Estimates for ideal, clean interfaces

cubic Na(100) on top of rhombohedral ZrCl$_2$(0001) by ML-predicted r2SCAN+rVV10 (remark: this method failed a lab check: work of separation) -> work of separation 0.2 J m⁻²
rhombohedral Bi$_2$Se$_3$(0001) on top of tetragonal NiF$_2$(110) by ML-predicted r2SCAN+rVV10 -> work of separation 0.24 J m⁻²
tetragonal Cu$_2$ZnSnSe$_4$(001) on top of monoclinic NdB$_3$O$_6$(10-1) by ML-predicted r2SCAN+rVV10 -> work of separation 0.52 J m⁻²
cubic SrMg(110) on top of cubic Nb$_3$Te(110) by ML-predicted r2SCAN+rVV10 -> work of separation 1.99 J m⁻²
cubic SmRh(100) on top of cubic SrF$_2$(111) by ML-predicted r2SCAN+rVV10 (remark: this method failed a lab check: work of separation) -> work of separation 0.84 J m⁻²
Fm-3m Rh(110) on P-4m2 InGaAs2(100) [zincblende (110)] by ML-predicted r2SCAN+rVV10 (remark: this method failed a lab check: work of separation) -> work of separation 3.39 J m⁻²
cubic TiN(100) on top of trigonal Ti$_2$O(10-10) by ML-predicted r2SCAN+rVV10 -> work of separation 3.6 J m⁻²
Os(0001) on PdSi(011) (MnP structure) by ML-predicted r2SCAN+rVV10 (remark: this method has passed no lab check, and failed one on pairs that react) -> work of separation 3.75 J m⁻²